Compound  Symmetry  Method  Remark  Predicted band gap volume deformation potential [eV]
Ta2SiO5  Fddd  ML-r²SCAN+U  -  0.3
Ag3CoCl6  Immm  ML-r²SCAN+U  -  1.3
SiHf2O6  P42/mnm, #136  ML-r²SCAN+U  -  -1.6
C9H15PrO12  Cc  ML-r²SCAN+rVV10  4f levels left out  1.3
SrYCuSeS2  Cmcm, #63  ML-r2SCAN  -  -0.1
Ra2Al2O5  R3m, #160  ML-r2SCAN  -  -4.3
MgTa2O6  P-31m, #162  ML-r2SCAN  -  -0.1
TlNiF3  Pm-3m, #221  ML-r²SCAN+U  -  0.3
SiScO4  Cmmm, #65  ML-r2SCAN  -  -1.3
C8H7N3O3  Cc, #9  ML-r²SCAN+rVV10  -  1.2
ThZr2GeO8  C2  ML-r2SCAN  -  -2.3
LaOsTaO6  P-31c, #163  ML-r²SCAN+U  -  0.2
RbLa2CoO6  P21/c, #14  ML-r²SCAN+U  -  0.7
C2H12Cu2N2O10P2  P21/c, #14  ML-r²SCAN+U+rVV10  -  0.3
LaInWO6  P-31c  ML-r2SCAN  -  -1.0
Cu2Mn3O8  C2/m  ML-r2SCAN  -  -0.2
Ca6Zn3Ir6Pb14O32  R-3m, #166  ML-r2SCAN  -  1.5
Ni3PtO5  Pm  ML-r²SCAN+U  -  -0.3
Ta5GaHgO15  R3m, #160  ML-r2SCAN  -  -5.3
Sr2MgSi2O7  P-421m, #113  ML-r2SCAN  -  -4.7
InPS3  Cmc21, #36  ML-r²SCAN+rVV10  -  1.8
Sr2ScInSe5  Cmc21, #36  ML-r²SCAN+rVV10  -  1.2
Ga30Sn7Se29S  Pa-3, #205  ML-r²SCAN+rVV10  -  -2.0
Sn2WF8  C2/m, #12  ML-r²SCAN+U+rVV10  -  0.9
Mg4ZrN4  P-1, #2  ML-r2SCAN  -  -1.9
N7H8O2Li  P321, #150  ML-r²SCAN+rVV10  -  0.7
Y4Mg3Zn9As12  R-3, #148  ML-r²SCAN+rVV10  -  0.7
Sr2MgGe2O7  C2/c  ML-r2SCAN  -  -3.5
RuOBr2  Immm, #71  ML-r²SCAN+rVV10  -  0.7
NaHS2O7  P21/c, #14  ML-r2SCAN  -  -1.8
tychite (Na6Mg2(CO3)4(SO4))  -  ML-r2SCAN  -  -4.1